# ML estimates (not simulated directly)

ML-r2SCAN+rVV10 with HSE06 band edges predicts that a Ca_i center in NbS4 (space group C2/c) (at the allowed chemical potentials that minimize its formation energy) (remark: further charges may be stable) has a formation energy for EF in the middle of the band gap of 2.59 eV.
ML-r2SCAN with HSE06 band edges predicts that a W_Ta center in indium orthotantalate (space group P2/c) (at the allowed chemical potentials that minimize its formation energy) (remark: further charges may be stable) has a formation energy for EF in the middle of the band gap of -0.64 eV.
ML-r2SCAN+rVV10 with HSE06 band edges predicts that a Th_Pt center in PtSe2Th (space group P3m1) (at the allowed chemical potentials that minimize its formation energy) (remark: further charges may be stable) has a formation energy for EF in the middle of the band gap of 3.03 eV.
an ML model of the study of a defect (r2SCAN, against HSE06's band edges) predicts that a Mg_Cu center in Cu3GaIn2Se6 (space group C2) (remark: further charges may be stable) has a ΔHf of the defect at EF = E_VBM + Eg/2 in its most favorable growth limit of 0.13 eV.